ML-DFT (r2SCAN) gives GaN(10-10) contacted by Hf an interface energy of -2.57 J/m². ML-DFT (r2SCAN) predicts that VSn2 on H-terminated diamond(110) has an interface energy of -0.13 J/m². ML-DFT (r2SCAN) gives β-Ga2O3(001) contacted by TiNi2Ga an interface energy of 0.46 J/m². ML-DFT (r2SCAN) predicts that Mo2N on GaN(0001) has an interface energy of 1.32 J/m². ML-DFT (r2SCAN) predicts that AlGaSb2(001) contacted by ZrGe has an interface energy of 0.80 J/m². ML-DFT (r2SCAN) gives AlP(001) contacted by HfB2 an interface energy of 1.79 J/m². ML-DFT (r2SCAN) gives F-terminated diamond(111) contacted by CrB an interface energy of -2.34 J/m². ML-DFT (r2SCAN) gives ZrVSi on BAs(001) an interface energy of 0.55 J/m².